Neural-network predictions (not calculations):

Compound  Space group  Method  Electron-phonon resistivity at 300 K [μΩ·cm]
WRh3  No. 225  ML-r2SCAN meta-GGA  13.5
Ti4NbIr  No. 12  ML-GGA-PBEsol  44.2